orthorhombic PdRu5 (Cmmm) was studied in ML-r2SCAN meta-GGA, where its shear modulus equals 173 GPa.
Within ML-r²SCAN+rVV10, amorphous Y (3.394 g/cm3) (remark: a learned potential made the glass) is found to have a Young's modulus E of 99 GPa.
Within ML-r2SCAN meta-GGA, Ti5Rh4Zn (F-43m) is found to have an unscreened plasma frequency of 3.04 eV.
Within ML-r²SCAN+rVV10, I4/mcm CuAl2 (110) grown on Pm-3m BaSnO3 (100) (remark: this method failed a lab check) is found to have an ideal work of separation of 2.53 J m-2.
orthorhombic YCuS2 (P2_12_12_1) was studied in ML-r2SCAN meta-GGA, where its static dielectric constant equals 16.3.
RbAs2Te4 (P-1) was studied in ML-r²SCAN+rVV10, where its electron effective mass equals 0.42 m_0.
the TiOs/Si (111) interface was studied in ML-r2SCAN meta-GGA, where its interface energy per unit area equals 1.07 J m-2.
monoclinic K3Fe(GeN)6 (P2_1/c) was studied in ML-r2SCAN meta-GGA (remark: without LO-TO splitting), where its top zone-centre optical mode equals 810 cm-1.
Within an ML model of a learned potential, amorphous 35.9La2O3-43.8SiO2-20.3Al2O3 (mol%) is found to have a mass per unit volume of 4.55 g/cc.
orthorhombic BaHo6Zn2Cd9 (Ibam) was studied in ML-r2SCAN meta-GGA, where its resistivity ρ at 300 K equals 72 uOhm cm.
tetragonal Sr2IrZn3Ga4 (P-4m2) was studied in ML-r2SCAN meta-GGA, where its unscreened plasma frequency equals 4.77 eV.
The (112) surface of CsBeNbSe4 (I-4) was studied in ML-RPBE, where its CO adsorption energy using the revised PBE functional of Hammer, Hansen and Nørskov equals -0.39 eV.
Within ML-r²SCAN+rVV10, orthorhombic Cs2VFeBi2As2 (Fddd) is found to have an estimated band gap of 0.00 eV.
Within ML-r2SCAN meta-GGA, Hf2GaSi (R-3m) is found to have a shear modulus of 64 GPa.
Within ML-r2SCAN meta-GGA, a film of Ir3Y on a-Al2O3, interfacial oxygen 4.5 nm⁻² (remark: a learned potential made the glass) is found to have an unrelaxed W_sep of 2.84 J m-2.
Tl2InAlTe4 (P4/nbm) was studied in ML-r2SCAN meta-GGA, where its formation energy equals -0.53 eV/atom.
Within ML-r2SCAN meta-GGA, monoclinic K3LiCr2O8 (C2/c) is found to have a bulk elastic modulus of 31.7 GPa.
orthorhombic Li2ZnSe2 (Cmmm) was studied in ML-r²SCAN+rVV10, where its formation energy equals -1.05 eV/atom.
Within ML-HSE06 hybrid DFT, trigonal Nd3Bi2Se (P-3m1) (remark: 4f levels left out) is found to have an estimated band gap of 0.00 eV.
triclinic Bi2B4O9 (P-1) was studied in ML-r2SCAN meta-GGA, where its bulk elastic modulus equals 67 GPa.
Within ML-r²SCAN+rVV10 with HSE06 band edges, Fm-3m Pt(110) on I-42m Cu2HgGeS4(103), fit 2 (remark: this method failed a lab check) is found to have an Ec − EF at the interface of 0.41 eV.
Within ML-HSE06 hybrid DFT, trigonal GeAs4S7 (P-3m1) is found to have an estimated band gap of 0.98 eV.
A neutral vacancy on the oxygen sublattice (V(O)) in tetragonal Ba2NiWO6 (barium nickel tungstate) (I4/mmm) (in the oxygen-rich limit) was studied in ML-r2SCAN meta-GGA, where its formation energy E_f equals 5.56 eV.
monoclinic AgC6O2N2H5S (P2_1/c) was studied in ML-r2SCAN meta-GGA, where its electron effective mass equals 4.9 m_0.
Within ML-r²SCAN+D3, amorphous Ge27Mg12Sb9S52 (remark: a learned potential made the glass) is found to have a formation energy of -0.44 eV/atom.
A neutral vacancy on the phosphorus sublattice (V(P)) in orthorhombic ZnGa2P2S (Cmc2_1) (in the phosphorus-rich limit) was studied in ML-r2SCAN meta-GGA, where its formation energy E_f equals 3.72 eV.
trigonal AgMo2O2Cl7 (P-3) was studied in ML-r²SCAN+U+rVV10 and HSE06, where its static dielectric constant equals 5.94.
copper containing dissolved indium at 500 kelvin was studied in ML-r2SCAN meta-GGA, where its grain-boundary segregation free energy ΔG_seg equals -0.56 eV.
rhombohedral ZnAlAsTe (R3m) was studied in ML-r²SCAN+rVV10, where its bulk elastic modulus equals 63 GPa.
Within ML-r²SCAN+rVV10 with HSE06 band edges, Pb (001)/La-terminated La2SiO5 (010) is found to have an Ec − EF at the interface of 2.48 eV.
A vacancy on the copper sublattice (V(Cu)) in tetragonal AgCuAlGaTe4 (I-4) (at the defect's most favorable μ limit) was studied in ML-r²SCAN+rVV10 with HSE06 band edges (remark: further charges may be stable), where its E_form (EF at midgap) equals -0.36 eV.
double-layer ThCdTeO6 was studied in ML-r²SCAN+rVV10 (remark: this method failed a lab check), where its W_sep equals 0.460 J m-2.